Formula, Symmetry, Theory, Result
VAg₇ intermetallic, "P4/mmm, No. 123", ML-r2SCAN meta-GGA, Js 0.004 T
GaRbGeAs₄, "Pnma, No. 62", ML-r2SCAN+rVV10, K/μ 1.54
Hf₃Co₂Cu₃Pt₂₄ intermetallic, "P4/mmm, No. 123", ML-r2SCAN meta-GGA, interband ε2 at 3 eV 16.5
calcium lead manganese fluoride Ca₈PbMn₇F₃₂, "Cmmm, No. 65", ML-r2SCAN+U, atomic volume 14.0 Å³ per atom